# A fitted model's guesses for materials that may not exist (not simulated directly)

Calculations on Sr5MgAl2(BO3)6 in C2/c with ML-DFT-r2SCAN yield a hole mass of 12.6 m_e. With ML-DFT-r2SCAN, we obtain for K3Na3LaGdO6 in No. 44 a hole mass of 3.4 m_e. With ML-r2SCAN+rVV10, we obtain for H13C24N7Cl8 in No. 147 a hole mass of 3.7 m_e. Calculations on PbSb2Cl2 in I-4m2 with ML-r2SCAN+rVV10 yield a hole mass of 0.279 m_e. With ML-HSE06 with spin-orbit coupling where it matters, averaged at 300 K, over all directions, we obtain for Ga2SnTe in I-42d a mean hole mass in HSE06 of 0.313 mₑ. With ML-r2SCAN+rVV10, we obtain for Al2GeSe4 in No. 218 a hole mass of 1.63 m_e. Calculations on GdCo2GaS6 in No. 11 with ML-DFT-r2SCAN yield a hole mass of 1.36 m_e. With ML-r2SCAN+rVV10, we obtain for Cs2SbTe5 in No. 2 a hole mass of 0.91 m_e. Calculations on RbCdVBr6 in No. 5 with ML-r2SCAN+U+rVV10 yield a hole mass of 8.8 m_e. Calculations on NaY3Ti4O13 in No. 2 with ML-DFT-r2SCAN yield a hole mass of 6.2 m_e. With ML-DFT-r2SCAN, we obtain for Na2SrPa2O7 in I4/mmm a hole mass of 1.68 m_e. Calculations on Ca2Bi2O2Te3 in No. 1 with ML-r2SCAN+rVV10 yield a hole mass of 0.320 m_e. With ML-DFT-r2SCAN, we obtain for Na15LiRh8F48 in No. 143 a hole mass of 43 m_e. With ML-r2SCAN+U, we obtain for La4MnAl3O12 in I4/mmm a hole mass of 3.9 m_e. Calculations on Ra3(VO4)2 in No. 15 with ML-r2SCAN+rVV10 yield a hole mass of 7.4 m_e. Calculations on C6H18Cl2N2O2 in No. 2 with ML-r2SCAN+rVV10 yield a hole mass of 8.7 m_e.